Surrogate-model predictions

Task: estimate the surrogate r2SCAN+rVV10 result for C2/c Nb2O5(100) on P63/mmc Al5C3N(0001).
Answer: work of separation 1.3 J/m^2

Q: What does surrogate r2SCAN+rVV10 give for a film of trigonal Co2AlSi2(11-20) on hexagonal Nb4AlC3(0001)?
A: The work of separation is 4.3 J/m^2.

Task: estimate the surrogate r2SCAN+rVV10 result for the interface between Ce(001) and Ti-terminated Ti2AlC(0001) (remark: this method has passed no lab check, and failed one on pairs that react).
Answer: work of separation 2.9 J/m^2

Q: What does surrogate r2SCAN+rVV10 give for a film of anti-ThCr2Si2-type La2BiO2(103) on hexagonal ScB2(10-11)?
A: The work of separation is 1.8 J/m^2.

Task: estimate the surrogate r2SCAN+rVV10 result for a film of orthorhombic Cu3Sn(100) on ε-ZnO2H2(010) (remark: this method failed a lab check: work of separation).
Answer: work of separation 1.1 J/m^2

Task: estimate the surrogate r2SCAN+rVV10 result for P3121 Te(10-10) on I-42d CuGaTe2(110).
Answer: work of separation 0.4 J/m^2

Task: estimate the surrogate r2SCAN+rVV10 result for a film of cubic Ta3Al2C(100) on orthorhombic HfSi(210).
Answer: work of separation 3.3 J/m^2

Q: What does surrogate r2SCAN+rVV10 give for a film of rhombohedral Sb2Te3(0001) on orthorhombic GeSe(001)?
A: The work of separation is 0.2 J/m^2.

Task: estimate the surrogate r2SCAN+rVV10 result for a film of tetragonal SrGa4(112) on rhombohedral CaGa2As2(11-20) (remark: this method failed a lab check: work of separation).
Answer: work of separation 1.2 J/m^2

Q: What does surrogate r2SCAN+rVV10 give for a film of NaCl-type TbAs(100) on antiferroelectric PbZrO3(001) (remark: this method failed a lab check: work of separation)?
A: The work of separation is 1.7 J/m^2.

Task: estimate the surrogate r2SCAN+rVV10 result for Pbca ZnSb(010) on P42/ncm AuBr(001).
Answer: work of separation 0.2 J/m^2

Task: estimate the surrogate r2SCAN+rVV10 result for a film of trigonal Hf2N2S(01-11) on orthorhombic InPO4(010).
Answer: work of separation 1.1 J/m^2

Q: What does surrogate r2SCAN+rVV10 give for a film of orthorhombic IrSi(010) on face-centered cubic Pt(100)?
A: The work of separation is 4.3 J/m^2.

Task: estimate the surrogate r2SCAN+rVV10 result for the interface between Zn(0001) and MgWO4(−111) (remark: this method failed a lab check: a work of adhesion's change between two substrates).
Answer: work of separation 0.4 J/m^2

Task: estimate the surrogate r2SCAN+rVV10 result for the interface between Pd(001) and Li2SiO3(100) (remark: this method failed a lab check: a work of adhesion's change between two substrates).
Answer: work of separation 0.7 J/m^2

Task: estimate the surrogate r2SCAN+rVV10 result for Pm-3n V3Sn(100) on Fm-3m BaS(100) (remark: this method failed a lab check: work of separation).
Answer: work of separation 0.9 J/m^2